ML-optB86b-vdW predicts that NiAgRuS8 [P-1] has a predicted electronic band gap of 0.00 eV.
ML-r2SCAN+rVV10 with HSE06 band edges gives La2Sn2O7(100) (Fd-3m) covered by Cs2HgO2(001) (I4/mmm) a valence band offset (Cs2HgO2 relative to La2Sn2O7) of -0.13 eV.
ML-r2SCAN with HSE06 band edges gives LaNi3/AlAs(110) (remark: this method failed a lab check) a Φ_Bn of 0.72 eV.
ML-r2SCAN+rVV10 with HSE06 band edges gives Pm-3n Nb3Au(110) on I-42d AgGaS2(103) (remark: this method failed a lab check) a Φ_Bn of 0.86 eV.
ML-DFT-HSE06 gives a carbon-for-nitrogen substitution (C_N) in BeGeN2 [Pna21, No. 33] (remark: further charges may be stable) a (0/-1) defect level above the top of the valence band of 1.50 eV.
ML-r2SCAN+rVV10 gives a film of ZnTe(110) (F-43m) on SrTiO3(110) (Pm-3m) (remark: this method failed a lab check) a work of separation of 0.57 J/m².
ML-r2SCAN+U gives Ni15FeZr8O32 [Cm, No. 8] a shear modulus G of 67 GPa.
ML-r2SCAN+rVV10 predicts that a neutral vacant selenium site (Va_Se) in Ba9Bi2Se6 [Cmcm, No. 63] (Se-rich limit) has a formation energy E_f of 4.89 eV.
ML-DFT-r2SCAN predicts that Ni2Ga3/diamond(111) has an interfacial energy σ of 3.73 J/m².
ML-r2SCAN+rVV10 with HSE06 band edges gives single-layer Bi2Te3 supported on Sn(100) (remark: this method failed a lab check) a Φ_Bn of -0.65 eV.
ML-r2SCAN+rVV10 with HSE06 band edges predicts that the Li3PO4(110) (lithiophosphate structure)/Pd(111) interface has a Φ_Bn of 5.18 eV.
ML-DFT-HSE06 gives an interstitial hydrogen atom (H_i) in Ba2GaNbO6 [Fm-3m, No. 225] (remark: further charges may be stable) a (+1/0) defect level above the top of the valence band of 3.99 eV.
ML-DFT-r2SCAN gives Y2MgGe2 [P4/mbm, No. 127] a ρ(300 K) of 35.3 μΩ cm.
ML-DFT-r2SCAN predicts that Re in Al at 650 K has a grain boundary segregation free energy of -0.29 eV.
ML-DFT-r2SCAN gives Ca3Zn2TcWAu4 [Amm2, No. 38] a predicted electronic band gap of 0.00 eV.
ML-r2SCAN with hybrid band edges gives amorphous Al0.8Ho0.2O0.91N0.39/Si (remark: a learned potential made the glass; this method failed a lab check; 4f levels left out) a conduction band offset (Al0.8Ho0.2O0.91N0.39 relative to Si) of 1.28 eV.
ML-DFT-r2SCAN gives MnIrZn2 [Fm-3m, No. 225] a shear modulus G of 57 GPa.
ML-DFT-HSE06 predicts that the (001) surface of SrMgFeF7 [P2/c, No. 13] (from the bulk band edges) has an ionization potential of 9.56 eV.
ML-r2SCAN and r2SCAN+rVV10 gives Na4BeP2 [R-3m] an optical dielectric constant of 4.72.
ML-r2SCAN with HSE06 band edges predicts that a nitrogen interstitial (N_i) in Sr2NbN3 [C2/c, No. 15] (remark: further charges may be stable) has a (0/-1) defect level above the top of the valence band of 2.04 eV.
ML-DFT-HSE06 gives CoNiTiO4 [C2/c, No. 15] an optical dielectric constant of 4.88.
ML-DFT-r2SCAN gives Gd3ScS6 [Ia-3, No. 206] a B_0 of 68 GPa.
ML-DFT-r2SCAN predicts that Li3Mg2ZnSb3 [I-4m2, No. 119] has a heat of formation of -0.59 eV atom⁻¹.
ML-HSE06 with spin–orbit coupling gives Cd0.9375Mg0.0625Se/In0.875Ga0.125As on GaSb(110) (remark: this method failed a lab check) a conduction band offset (In0.875Ga0.125As relative to Cd0.9375Mg0.0625Se) of -0.42 eV.